Machine-learning estimates, not calculations

- h-BN, W–Li defect pair (W$_{B}$–Li$_{i}$): ML-predicted HSE06 binding energy (W$_{B}^{0}$ + Li$_{i}^{+}$ -> (W$_{B}$–Li$_{i}$)$^{+}$, > 0 is attractive) 1.12 eV
- ordered Hf$_{0.5}$Zr$_{0.5}$O$_{2}$ (space group Pc, #7), Lu–Na defect pair (Lu$_{Zr}$–Na$_{Zr}$), atomically ordered alloy: ML-HSE06 binding energy (Lu$_{Zr}^{-}$ + Na$_{Zr}^{-}$ -> (Lu$_{Zr}$–Na$_{Zr}$)$^{2-}$, > 0 is attractive) 0.08 eV
- hexagonal La$_{2}$O$_{3}$, Cu–F defect pair (Cu$_{La}$–F$_{i}$): ML-estimated HSE06 binding energy (n-type limit, E$_{F}$ = E$_{c}$, > 0 is attractive) -0.01 eV
- wurtzite GaN (space group P63mc), Ca on Ga's site next to Hf on Ga's site: estimated HSE06 binding energy (Ca$_{Ga}^{-}$ + Hf$_{Ga}^{+}$ -> (Ca$_{Ga}$–Hf$_{Ga}$)$^{0}$, > 0 is attractive) 0.57 eV
- HfO2 (space group Pca21), Li on Hf's site next to Te on O's site: ML-predicted HSE06 binding energy (neutral defects, > 0 is attractive) 4.64 eV
- ZnO, Mn–Sn defect pair (Mn$_{Zn}$–Sn$_{Zn}$): surrogate HSE06 binding energy (p-type limit, E$_{F}$ = E$_{v}$, > 0 is attractive) -0.92 eV
- diamond cubic Si (space group Fd-3m), Al on Si's site next to Ga on Si's site: ML-predicted HSE06 binding energy (neutral defects, > 0 is attractive) 0.6 eV
- monoclinic ZrO$_{2}$ (space group P2$_{1}$/c, #14), Mg–N defect pair (Mg$_{Zr}$–N$_{i}$): estimated HSE06 binding energy (Mg$_{Zr}^{0}$ + N$_{i}^{3+}$ -> (Mg$_{Zr}$–N$_{i}$)$^{3+}$, > 0 is attractive) 1.88 eV
- wurtzite AlN (space group P63mc), Sr on Al's site next to interstitial Mn: ML-HSE06 binding energy (n-type limit, E$_{F}$ = E$_{c}$, > 0 is attractive) 0.35 eV
- theta-Al$_{2}$O$_{3}$, Na–Y defect pair (Na$_{Al}$–Y$_{Al}$): ML-estimated HSE06 binding energy (Na$_{Al}^{+}$ + Y$_{Al}^{+}$ -> (Na$_{Al}$–Y$_{Al}$)$^{2+}$, > 0 is attractive) 0.29 eV
- quartz (SiO$_{2}$) (space group P3$_{2}$21, #154), P–S defect pair (P$_{Si}$–S$_{O}$): ML-HSE06 binding energy (n-type limit, E$_{F}$ = E$_{c}$, > 0 is attractive) 1.2 eV
- 4H-SiC (space group P63mc), As on C's site next to interstitial Cl: ML-estimated HSE06 binding energy (As$_{C}^{+}$ + Cl$_{i}^{-}$ -> (As$_{C}$–Cl$_{i}$)$^{0}$, > 0 is attractive) 0.55 eV
- Ge, P–Te defect pair (P$_{Ge}$–Te$_{Ge}$): estimated HSE06 binding energy (P$_{Ge}^{+}$ + Te$_{Ge}^{2+}$ + 2 e⁻ -> (P$_{Ge}$–Te$_{Ge}$)$^{+}$, > 0 is attractive) 0.33 eV
- InGaZnO4 (space group P2/m), Hf on Zn's site next to Ti on Ga's site, an ordered alloy: ML-HSE06 binding energy (Hf$_{Zn}^{2+}$ + Ti$_{Ga}^{+}$ -> (Hf$_{Zn}$–Ti$_{Ga}$)$^{3+}$, > 0 is attractive) -0.44 eV
- rutile TiO2 (space group P42/mnm), Ga on Ti's site next to interstitial Be: surrogate HSE06 binding energy (Ga$_{Ti}^{0}$ + Be$_{i}^{2+}$ -> (Ga$_{Ti}$–Be$_{i}$)$^{2+}$, > 0 is attractive) 0.24 eV
- rhombohedral LaAlO3 (space group R-3c), As on Al's site next to C on Al's site: ML-estimated HSE06 binding energy (As$_{Al}^{2+}$ + C$_{Al}^{+}$ -> (As$_{Al}$–C$_{Al}$)$^{3+}$, > 0 is attractive) 0.26 eV
- zircon-type HfSiO$_{4}$, Sn–Ti defect pair (Sn$_{Hf}$–Ti$_{Si}$): estimated HSE06 binding energy (neutral defects, > 0 is attractive) 0.18 eV
- β-Ga$_{2}$O$_{3}$ (space group C2/m, #12), Hf–Y defect pair (Hf$_{Ga}$–Y$_{Ga}$): ML-HSE06 binding energy (Hf$_{Ga}^{+}$ + Y$_{Ga}^{0}$ -> (Hf$_{Ga}$–Y$_{Ga}$)$^{+}$, > 0 is attractive) 0.07 eV
- beta-Si3N4 (space group P63/m), Hf on Si's site next to Ta on Si's site: estimated HSE06 binding energy (neutral defects, > 0 is attractive) 0.54 eV
- cubic Y2O3 (space group Ia-3), Se on O's site next to Sn on Y's site: estimated HSE06 binding energy (neutral defects, > 0 is attractive) 0.91 eV
- tetragonal GeO$_{2}$, Ta–Ni defect pair (Ta$_{Ge}$–Ni$_{i}$): surrogate HSE06 binding energy (neutral defects, > 0 is attractive) 0.24 eV
- C (space group Fd-3m), Ag on C's site next to Ge on C's site: ML-HSE06 binding energy (Ag$_{C}^{0}$ + Ge$_{C}^{0}$ -> (Ag$_{C}$–Ge$_{C}$)$^{0}$, > 0 is attractive) 1.26 eV
- 2H-WSe$_{2}$, Nb–Si defect pair (Nb$_{W}$–Si$_{Se}$): ML-HSE06 binding energy (Nb$_{W}^{-}$ + Si$_{Se}^{0}$ + h⁺ -> (Nb$_{W}$–Si$_{Se}$)$^{0}$, > 0 is attractive) 0.18 eV
- zinc-blende Si$_{0.5}$Ge$_{0.5}$, As–vacancy defect pair (As$_{Ge}$–V$_{Si}$), atomically ordered alloy: ML-HSE06 binding energy (As$_{Ge}^{+}$ + V$_{Si}^{-}$ -> (As$_{Ge}$–V$_{Si}$)$^{0}$, > 0 is attractive) 1.06 eV